Properties predicted by machine learning (not calculations):

chromium zirconium iron oxide (CrZrFeO6) [P42nm] by ML-r2SCAN+U shifted to the HSE06 gap => refractive index at 589 nm (along c) 3.33
RaBa2Ge2Si2Se [I4cm] by ML-r2SCAN+rVV10 => Young's modulus 56 GPa
sodium mercury telluride (Na8HgTe7) [Pbam] by ML-r2SCAN+rVV10 => density 4.47 g/cm³
Ti4Ta2Si3La3 [C2/c] by ML-r2SCAN => rms Fermi velocity 1.96 ×10⁵ m/s
Sc3BC3 [Cmcm] by ML-r2SCAN => rms Fermi velocity 3.57 ×10⁵ m/s
intermetallic TaNbRhAu [P4mm] by ML-r2SCAN => least unscreened plasma energy over polarisations 3.15 eV
I4/mcm Ta2B(001) on Pmc21 AlInN2(100) [wurtzite (11-20)] by ML-r2SCAN+rVV10 => interface dipole 1.32 eV
intermetallic V4Nb3Co6 [R-3m] by ML-r2SCAN => states at Fermi level with spin-orbit coupling 0.88 per eV per atom
Sc4CPS2 [P2/m] by ML-r2SCAN => resistivity times mean free path along worst axis 24.2 ×10⁻¹⁶ Ω m²
AsPS [P1] by ML-r2SCAN+rVV10 => hydrostatic bulk modulus 19 GPa
O12H10Br2PtN4S2 [C2/c] by ML-r2SCAN+rVV10 => Young's modulus 28.0 GPa
LaIrGeZn2 [C222] by ML-r2SCAN => elastic constant (C12) 67 GPa